Estimates for ideal, clean interfaces

{"formula": "Pd (111) on top of LaInO3 (100)", "xc": "ML-estimated r2SCAN+rVV10", "remark": "this method failed a lab check: a work of adhesion's change between two substrates", "work of separation [J/m²]": 1.63}